Task: estimate the ML-HSE06+SOC result for In0.25Ga0.75Sb/AlAs0.5P0.5 on GaP(001) (remark: this method failed a lab check).
Answer: E_v(In0.25Ga0.75Sb) - E_v(AlAs0.5P0.5) 2.12 eV

Q: What does ML-r2SCAN+rVV10 give for amorphous Co76Nb24 oxide (remark: a learned potential made the glass)?
A: The E is 96 GPa.

Task: estimate the ML-r2SCAN, quasi-harmonic to first order result for AlBiTi (#216).
Answer: average linear CTE at room temperature (r2SCAN) 10.4 10⁻⁶/K

Task: estimate the ML-r2SCAN result for B31AuN32 (Imm2).
Answer: electronic dielectric permittivity ε_el (r2SCAN meta-GGA) 4.61

Task: estimate the ML-HSE06 result for Bi2Ca2Cl3S5Tl(33-1) (#9) (from the bulk band edges).
Answer: ionisation energy 6.62 eV

Task: estimate the ML-r2SCAN+rVV10 result for KMoNaS4 (#11) (remark: without LO-TO splitting).
Answer: highest Γ-point phonon frequency 501 cm^-1

Q: What does ML-r2SCAN+rVV10 give for Hg2Ga2Te5 (R-3m)?
A: The shear modulus is 10.9 GPa.

Q: What does ML-HSE06+SOC give for the InGaP (In fraction 0.125)–AlSb heterointerface, pseudomorphic on InP(001) (remark: this method failed a lab check)?
A: The E_c(AlSb) - E_c(In0.125Ga0.875P) is 0.46 eV.

Task: estimate the ML-HSE06 result for substitutional B on the C site (BC) in CCo4O4 (#36) (remark: further charges may be stable).
Answer: transition level ε(+/0) measured from the VBM 0.32 eV

Q: What does ML-r2SCAN+rVV10 give for CsNbO6Te(100) (#91)?
A: The ionisation energy is 6.02 eV.

Q: What does ML-r2SCAN give for O6Pt2Ti (#150) (remark: without LO-TO splitting)?
A: The highest Γ-point phonon frequency is 729 cm^-1.

Task: estimate the ML-r2SCAN result for COTi2(001) (#141).
Answer: surface energy γ 1.52 J m-2

Task: estimate the ML-r2SCAN result for Mg/Ni site exchange in Mg2Ni (#225) (charge: 0).
Answer: energy cost of swapping two nearby atoms 1.73 eV

Task: estimate the ML-r2SCAN+U result for O6TeW(102) (#4).
Answer: surface energy γ 1.07 J m-2

Q: What does ML-r2SCAN+U give for Ge2MnRa2S7(100) (#113) (from the bulk band edges)?
A: The ionisation energy is 5.99 eV.

Task: estimate the ML-RPBE result for Al4V2Zr(101) (#139).
Answer: *OH adsorption energy ΔE from RPBE -1.12 eV